Estimates for ideal, clean interfaces

1. P-3m1 Ni2In3(0001) on P-3c1 Mg4Ta2O9(0001): ML-predicted r²SCAN+rVV10 (remark: this method failed a lab check: work of separation) W_sep 0.7 J m-2
2. rhombohedral Bi (0001)/CrB-type TaB (010): ML-predicted r²SCAN+rVV10 W_sep 1.9 J m-2
3. rhombohedral Sb (01-15)/orthorhombic ZrSi (001): ML-predicted r²SCAN+rVV10 W_sep 1.5 J m-2
4. Pm-3m NdCd(111) on Pm-3m TbHg(110): ML-predicted r²SCAN+rVV10 W_sep 2.2 J m-2
5. bcc Nb (110)/L12 Ni3Si (111): ML-predicted r²SCAN+rVV10 W_sep 4.6 J m-2
6. delafossite PtCoO2 (0001)/hexagonal SrPd5 (0001): ML-predicted r²SCAN+rVV10 W_sep 4.5 J m-2
7. L10 NbIr (110)/tetragonal Zr3Ge (100): ML-predicted r²SCAN+rVV10 W_sep 4.5 J m-2
8. α-Th (110)/trigonal Ge2Sb2Te5 (0001): ML-predicted r²SCAN+rVV10 (remark: this method failed a lab check: work of separation) W_sep 2.7 J m-2